ML estimates:

Task: estimate the ML-r²SCAN+rVV10 with HSE06 band edges result for SrO(001) with a Cu3Au(111) overlayer.
Answer: Schottky barrier Φn 2.6 eV

Task: estimate the ML-r²SCAN+D4 result for Ag8SeS2 in #12.
Answer: bulk modulus B0 60 GPa

Task: estimate the ML-DFT-r2SCAN result for Na2Se2O7 in #2.
Answer: formation energy from the elements -1.2 eV/atom

Q: What does ML-DFT-r2SCAN give for VNaTe2 in #166?
A: The G-modulus is 22 GPa.

Q: What does ML-DFT-r2SCAN give for Ba2MgPt4Ga3 in P-4m2?
A: The ρ(300 K) is 39 uOhm cm.

Q: What does ML-r²SCAN+rVV10 give for C10H17NO3S in P-1?
A: The formation energy from the elements is -0.3 eV/atom.

Q: What does ML-DFT-r2SCAN give for Zr3N2 in Immm?
A: The G-modulus is 108 GPa.

Q: What does ML-r²SCAN+rVV10 give for Nd5Sb4Te(310) surface in #87?
A: The γ_surf is 0.7 J/m².

Q: What does ML-DFT-r2SCAN give for ScGeO5B in #14 (temp. 300 K)?
A: The isotopically pure κph is 9 W/(m·K).

Q: What does ML-DFT-r2SCAN give for Sn2ZrF8 in #12?
A: The r2SCAN electronic dielectric constant is 2.8.

Task: estimate the ML-r²SCAN with HSE06's shift result for amorphous Te-Sn-Sb-Se (30 at.% Sn, 11 at.% Sb and 7 at.% Se, balance Te) (remark: a learned potential made the glass; this method failed a lab check).
Answer: predicted E_Tauc 0.6 eV

Q: What does ML-r²SCAN with HSE06 band edges give for F on O's site in SrSc4O7 in P63cm (in the growth that favours it most) (remark: further charges may be stable)?
A: The E_form (EF at midgap) is -1.6 eV.

Task: estimate the ML-DFT-r2SCAN result for In dissolved in Cu at 500 K.
Answer: Gibbs energy of GB segregation -0.6 eV

Q: What does ML-DFT-r2SCAN give for Zn11La(112) surface in #141?
A: The γ_surf is 1.2 J/m².

Q: What does ML-DFT-r2SCAN give for Pd3Ca4Si in #25?
A: The free-carrier plasma frequency is 3.2 eV.

Task: estimate the ML-DFT-HSE06 result for Ni2HfO4 in Cmmm.
Answer: electronic part of the relative permittivity (εel) 4.2

Task: estimate the ML-DFT-r2SCAN result for Be3C3GeReN8 in #160.
Answer: formation energy from the elements -0.4 eV/atom

Q: What does ML-DFT-r2SCAN give for Pt3C5Cl2 in #191?
A: The G-modulus is 30 GPa.

Q: What does ML-DFT-r2SCAN give for amorphous Se-Ga-As (32 at.% Ga and 19 at.% As, balance Se) (remark: a learned potential made the glass)?
A: The static relative permittivity εr is 12.

Task: estimate the ML-r²SCAN+rVV10 with HSE06 band edges result for gallium at the germanium position in ordered Sn0.125Ge0.875Te in #160 (remark: further charges may be stable).
Answer: (-/0) thermodynamic transition level above the valence band edge 0.0 eV

Q: What does ML-r²SCAN+rVV10 with HSE06 band edges give for Hf2S(0001) on a ZnAl2Te4(100) substrate (remark: this method failed a lab check)?
A: The Schottky barrier Φn is 1.5 eV.

Q: What does ML-DFT-r2SCAN give for Ca3Ag5 in I4mm?
A: The average linear thermal expansivity at T = 300 K is 20 ppm/°C.

Q: What does ML-r²SCAN+rVV10 give for antiperovskite InLa3C(211) surface?
A: The workfunction is 2.4 eV.

Task: estimate the ML-r²SCAN+D3 result for amorphous As-Te-Ge-Si (25 at.% Te, 14 at.% Ge and 9 at.% Si, balance As) (remark: a learned potential made the glass).
Answer: formation energy per atom (ΔEf) 0.1 eV/atom

Q: What does ML-DFT-r2SCAN give for Ir16Zr6Si7 in #225 (remark: without LO-TO splitting)?
A: The top zone-centre optical mode is 458 cm^-1.

Q: What does ML-r²SCAN+rVV10 give for 1L α-In2Se3 (tetrahedral In down)/RuO2(110)?
A: The unrelaxed work of separation W_sep is 0.4 J/m².

Task: estimate the ML-DFT-r2SCAN result for Ti5Co4 in P41212.
Answer: bulk modulus B0 158 GPa

Q: What does ML-r²SCAN+rVV10 give for PbBaGe(30-1) surface in #10?
A: The workfunction is 3.3 eV.

Task: estimate the ML-r²SCAN+rVV10 result for the Ga_Te + Te_Ga antisite pair in GaScTe2Se in #147 (charge: 0).
Answer: total energy change on exchanging the positions of two nearby atoms 3.5 eV

Task: estimate the ML-DFT-HSE06 result for lithium at the cadmium position in InCd2AgS4 in #121 (remark: further charges may be stable).
Answer: (-/0) thermodynamic transition level above the valence band edge 0.1 eV

Q: What does ML-DFT-r2SCAN give for Cu3Mg2Y3 in #193?
A: The free-carrier plasma frequency is 2.9 eV.

Task: estimate the ML-DFT-r2SCAN result for HfPbO4 in #88.
Answer: electronic part of the relative permittivity (εel) 5.9